Estimated by a model fitted to DFT

ML-predicted HSE06 predicts that Na on Sn's site next to interstitial C in rutile SnO2 (space group P42/mnm) has a pair binding energy for Na_Sn^- + C_i^4+ -> (Na_Sn-C_i)^3+ (isolated defects minus complex) of 4.07 eV.
surrogate HSE06 predicts that Mg on Al's site next to Sn on Al's site in alpha-Al2O3 (space group R-3c) (remark: shallow levels aren't counted) has a charge-state transition level (2-/0) referenced to the VBM of 6.26 eV.
ML-estimated HSE06 predicts that the Sc-Ga pair (Sc_Hf–Ga_O) in HfZrO4 (space group Pc) (long-range-ordered alloy) has a pair binding energy for Ga_O^2- + Sc_Hf^- -> (Ga_O-Sc_Hf)^3- (isolated defects minus complex) of -0.19 eV.
ML-predicted r2SCAN predicts that Ru migration by the interstitial mechanism in HfO2 (space group Pca21) (polar orthorhombic, charge +2) has a migration barrier of 3.05 eV.
estimated HSE06 predicts that interstitial Li next to interstitial vanadium (V, which isn't a vacancy) in diamond-cubic Ge (space group Fd-3m) has a pair binding energy for Li_i^+ + vanadium_i^0 -> (Li_i-vanadium_i)^+ (isolated defects minus complex) of 0.38 eV.
ML-predicted HSE06 gives C on O's site next to Y on Ti's site in anatase TiO2 (space group I41/amd) a pair binding energy for C_O^6+ + Y_Ti^- -> (C_O-Y_Ti)^5+ (isolated defects minus complex) of 0.7 eV.
ML-r2SCAN predicts that Y migration by the interstitial mechanism in ZrSiO4 (space group I41/amd) (zircon-type, charge +3) has a migration barrier of 0.67 eV.
ML-HSE06 gives the Au–vacancy pair moving on the Si sublattice in SiC (space group P6_3mc) (4H, charge state -1) a migration barrier of 4.48 eV.
ML-predicted HSE06 predicts that the Li-Ge pair (Li_Zn–Ge_Zn) in wurtzite ZnO (space group P6_3mc) has a pair binding energy for Ge_Zn^2+ + Li_Zn^- -> (Ge_Zn-Li_Zn)^+ (isolated defects minus complex) of 1.1 eV.
estimated HSE06 predicts that S on O's site next to interstitial C in rhombohedral LaAlO3 (space group R-3c) has a pair binding energy for S_O^0 + C_i^4+ -> (S_O-C_i)^4+ (isolated defects minus complex) of 0.95 eV.
estimated HSE06 gives the Sr-N pair (Sr_Mo–N_S) in 2H-MoS2 (remark: shallow levels aren't counted) a charge-state transition level (2-/-) referenced to the VBM of 0.88 eV.
ML-estimated HSE06 gives the vanadium interstitial next to the F interstitial in Si2N2O (space group Cmc2_1) a pair binding energy for F_i^- + vanadium_i^0 -> (F_i-vanadium_i)^- (isolated defects minus complex) of 1.26 eV.